Crystal & Space group & Theory & 44 component of the elastic stiffness tensor in Voigt notation [GPa] \\
\hline
In₃Sc₄ZrMg₁₆ & F4̄3m, #216 & ML-DFT-r2SCAN & 34.6 \\
In₂Ge₅Te₅S₃ & P1, #1 & ML-r²SCAN+rVV10 & 14.1 \\
Sn₃ZrF₁₀ & Cmcm, #63 & ML-DFT-r2SCAN & 17.9 \\
In₄Al₂Mg₃Te₁₂ & P4̄2m, #111 & ML-r²SCAN+rVV10 & 18.2 \\
TiPtBiO₆ & P2₁/c, #14 & ML-r²SCAN+rVV10 & 83.9 \\
SrSe2O5 & C2/c & ML-r²SCAN+rVV10 & 16.6 \\
C₄H₆N₁₄Ni & P1̄, #2 & ML-DFT-r2SCAN & 13.0 \\
sodium lutetium fluoride & I4₁/a, #88 & ML-DFT-r2SCAN & 28.3 \\
Ba₃C & P6₃/mcm, #193 & ML-r²SCAN+rVV10 & 2.4 \\
ReCu₂Sr₂SF₂ & P4mm, #99 & ML-DFT-r2SCAN & 40.8 \\
Lu3V2W4 & C2 & ML-DFT-r2SCAN & 56.2 \\
PtCoTi₂O₆ & P3̄m1, #164 & ML-r²SCAN+U & 49.2 \\
Ce3Mg4PtAu & Imma & ML-DFT-r2SCAN & 27.6 \\
Ag2IrNiSi4 & R-3m & ML-DFT-r2SCAN & 24.6 \\
PbZrSeS₃ & Pmn2₁, #31 & ML-r²SCAN+rVV10 & 7.1 \\
Cu₄Ta₃ & R3̄, #148 & ML-DFT-r2SCAN & 54.2 \\
La4RhPd & P4/mcc & ML-DFT-r2SCAN & 11.6 \\
Nd3TaN4 & Cmmm & ML-DFT-r2SCAN & 109.8 \\
FePd₃Se₆ & R3, #146 & ML-DFT-r2SCAN & 25.0 \\
MoSeI & R3m, #160 & ML-r²SCAN+rVV10 and HSE06 & 18.4 \\
Ni3Al2Si & P4/mmm & ML-DFT-r2SCAN & 122.2 \\
AuCaSi₂ & P4/mmm, #123 & ML-DFT-r2SCAN & 46.7 \\
Ti₄CrCa₃O₁₄ & R3̄m, #166 & ML-r²SCAN+U & 96.0 \\
Cu₅V₅As₄P₆O₃₅ & C222₁, #20 & ML-r²SCAN+U & 55.4 \\
Cu₂₈Al₉Zr₂Mg₂₂ & R3̄m, #166 & ML-DFT-r2SCAN & 47.9 \\
Ga₁₂RhAl₄ & Im3̄m, #229 & ML-DFT-r2SCAN & 28.5 \\
Sc2Nb8Ir5Pt5 & C2/m & ML-DFT-r2SCAN & 114.9 \\
RuGa3 & P42/mnm & ML-DFT-r2SCAN & 78.9 \\
Ba2Ge3Si & Imm2 & ML-DFT-r2SCAN & 26.9 \\
CuNiAl₂ & I4̄m2, #119 & ML-DFT-r2SCAN & 106.6 \\
Ba2AgIrO6 & Fm-3m & ML-DFT-r2SCAN & 36.2 \\
Ir₄Rh₂Ca₃ & C2/m, #12 & ML-DFT-r2SCAN & 50.1 \\